Approximate values: calculated results with some random noise added.

The approximate r2SCAN meta-GGA result for the E_rel (lowest found at r = 4.87 Å, q = +1, zero at the nearest pair) of Sc on Hf's site next to a vacancy of O in monoclinic HfO2 (P21/c) is 0.2 eV.
Our approximate r2SCAN meta-GGA estimate of the E_rel (lowest found at r = 4.01 Å, q = -1, zero at the nearest pair) for an Al_In-N_O pair in bixbyite indium oxide (Ia-3, No. 206) is -0.22 eV.
[approximate r2SCAN meta-GGA] The E_rel (lowest found at r = 3.23 Å, q = +3, zero at the nearest pair) for Al on Ga's site next to a vacancy of N in wurtzite GaN (P63mc) is -0.4 eV.
According to approximate r2SCAN meta-GGA, the E_rel (lowest found at r = 4.91 Å, q = 0, zero at the nearest pair) for a F_O-Ga_Zr pair in monoclinic zirconia equals about 0.18 eV.
Evaluating the E_rel (lowest found at r = 4.33 Å, q = 0, zero at the nearest pair) for a N_O-Si_Al pair in α-alumina with approximate r2SCAN meta-GGA gives about 0.64 eV.
According to approximate r2SCAN meta-GGA, the E_rel (lowest found at r = 4.31 Å, q = +1, zero at the nearest pair) for a Ga_Zr-V_O pair in monoclinic zirconia (P21/c, No. 14) equals about 0.74 eV.
The predicted E_rel (lowest found at r = 4.24 Å, q = -3, zero at the nearest pair) for a Mg_Hf-N_O pair in ordered Hf0.5Zr0.5O2 (Pc, No. 7, alloy with ordered site occupancy), using approximate r2SCAN meta-GGA, is about -0.46 eV.
The value we adopt for the approximate r2SCAN meta-GGA E_rel (lowest found at r = 4.54 Å, q = 0, zero at the nearest pair) of an As_N-B_Ga pair in gallium nitride is about 0.67 eV.
With the approximate r2SCAN meta-GGA functional, the E_rel (lowest found at r = 4.54 Å, q = 0, zero at the nearest pair) for an In_Ga-P_N pair in gallium nitride works out to -0.01 eV.
When a F_O-Sn_Zn pair in zinc oxide is treated with approximate r2SCAN meta-GGA, the E_rel (lowest found at r = 3.79 Å, q = +3, zero at the nearest pair) is -0.5 eV.
If approximate r2SCAN meta-GGA is used for La on Hf's site next to Y on Hf's site in monoclinic HfO2 (P21/c), the resulting E_rel (lowest found at r = 4.54 Å, q = -2, zero at the nearest pair) is 0.1 eV.
For a N_O-W_In pair in cubic indium oxide, we find the approximate r2SCAN meta-GGA E_rel (lowest found at r = 4.34 Å, q = +2, zero at the nearest pair) to be about 1.16 eV.
For the E_rel (lowest found at r = 4.7 Å, q = +1, zero at the nearest pair) for N on As's site next to Si on Ga's site in zinc-blende GaAs (F-43m), the approximate r2SCAN meta-GGA value is about -0.13 eV.
We consider a N_O-N_O pair in tetragonal rutile tin dioxide, for which the approximate r2SCAN meta-GGA E_rel (lowest found at r = 4.12 Å, q = -2, zero at the nearest pair) is 0.2 eV.
For the E_rel (lowest found at r = 4.24 Å, q = -1, zero at the nearest pair) of a N_O-Ti_Hf pair in ordered Hf0.5Zr0.5O2 (Pc, No. 7, alloy with ordered site occupancy), approximate r2SCAN meta-GGA yields about 0.16 eV.
